Rough figures, taken from calculations and perturbed at random.

Our approximate HSE06 estimate of the interfacial segregation energy relative to bulk In0.5Al0.5As for N incorporated on As or P sites at the In0.5Al0.5As/InP(001) heterojunction interface (2D concentration of 1.43×10¹⁴ atoms per cm²) is about 0.2 eV.
The short answer is that the approximate r2SCAN+rVV10 with HSE06 band edges conduction band offset E_c(BaTiO3) − E_c(HoNiSb) for rhombohedral BaTiO3(11-20) grown on HoNiSb(110) (remark: 4f levels left out) is about -0.20 eV.
In this work, the energy change on segregation from the bulk for S for Si in plane 2 (site 1, with 4 Si as neighbours) at a contact of amorphous Ti0.50Si0.50 on Si, sample 19 at the approximate r2SCAN (Ansatz, on VASP's structure, k points: 4) level is about -2.11 eV.
Using approximate r2SCAN, we find that the E_mig along [0 0 1] for Ti_i diffusion in hexagonal Si3N4 (trisilicon tetranitride) (No. 176, β-phase, q=+2, unpaired electrons: 2) is about 0.5 eV.
With exchange and correlation described by approximate HSE06, the E_mig along [0 1 0] for As_i diffusion in monoclinic InGaZnO4 (indium gallium zinc oxide) (No. 10, ordered crystalline, q=+3) is about 1.1 eV.
At the approximate r2SCAN level, the E_bind (energy released on pairing) for B_Ga× + Li_i• → (B_Ga–Li_i)• for the Li_i-B_Ga complex in GaAs (gallium monoarsenide) is about 0.01 eV.
If approximate HSE06 is used for the Sc_Hf-La_Hf complex in orthorhombic HfO2 (hafnium(IV) oxide) (No. 29) (remark: the host may rearrange around La_Hf–Sc_Hf(0)), the resulting E_bind (energy released on pairing) for neutral defects is about 1.58 eV.
At the approximate r2SCAN+rVV10 with HSE06 band edges level, the n-type barrier height for the Bi(0001)/ZrO2(110) (polar orthorhombic hafnia type) interface is about 2.6 eV.
